Calculated results with some random noise added

bixbyite Sc2O3, nearest-neighbor pair of the Sc vacancy and Mg replacing a Sc atom by approximate HSE06 -> stabilization energy of the pair in Mg_Sc(-1) + v_Sc(0) → Mg_Sc–v_Sc(-1) 0 eV
4H-SiC (P63mc), C_i-H_i pair by approximate HSE06 -> binding energy (positive if they attract) (between neutral defects) 3.9 eV